- amorphous zirconium phosphorus hafnium oxynitride (P/(Zr+P+Hf) = 0.37, Hf/(Zr+P+Hf) = 0.18, N/(N+O) = 0.4): ML-r2SCAN+rVV10 (remark: a learned potential made the glass) Young's modulus 130 GPa
- interface of MgTe0.5625S0.4375 with Al0.875In0.125Sb (substrate: InP0.5625Sb0.4375(110)): ML-HSE06 with spin–orbit coupling (remark: this method failed a lab check) hole barrier from the first layer into the second -1.53 eV
- amorphous Si60Al40 oxynitride with 50% N: ML-r2SCAN+rVV10 (remark: a learned potential made the glass) formation energy -2.04 eV/atom
- (100) monoclinic AuLaBaSe3 surface (P21/m, no. 11), from the bulk band edges: ML-r2SCAN+rVV10 ionization energy 4.69 eV
- Cu(111) on SnO2(100) (rutile structure): ML-r2SCAN+rVV10 with HSE06 band edges electron barrier -0.34 eV
- rhombohedral Hf23N24 (R-3m, no. 166): ML-HSE formation energy -1.78 eV/atom
- (10-1) monoclinic HgMn3Lu2Y2O12 surface (Pm, no. 6): ML-r²SCAN surface energy 1.23 J/m2
- amorphous Si0.76Zn0.24O1.76: ML-r2SCAN+rVV10 (remark: a learned potential made the glass) Young's modulus 61 GPa
- tetragonal Ag10CuV3MgSr2 (P-4m2, no. 115): ML-r²SCAN plasma frequency 2.56 eV
- TiZnCdO4 (Imma): ML-r²SCAN (remark: without LO-TO splitting) highest zone-center phonon frequency 680 cm-1
- amorphous B0.57Mg0.23Al0.2O1.39: ML-r²SCAN (remark: a learned potential made the glass) static dielectric constant 5.82
- monoclinic LiAs2PO8 (P21/c, no. 14): ML-r2SCAN+rVV10 predicted band gap 3.42 eV
- 93SiO$_{2}$-3.7Al$_{2}$O$_{3}$-3.2P$_{2}$O$_{5}$ glass (mol%): ML-r2SCAN+rVV10 (remark: a learned potential made the glass) Young's modulus 68 GPa
- (001) tetragonal BC2As surface (I-42d, no. 122): ML-r²SCAN surface energy 2.32 J/m2
- tetragonal gallium (I41/amd, no. 141), Ca at infinite dilution: ML-r²SCAN heat of solution from its element -0.76 eV
- cubic AlMg3NaTe5 (P213, no. 198), native sodium interstitial (Na_i): ML-HSE (remark: further charges may be stable) transition level above valence band (+1/0) 2.91 eV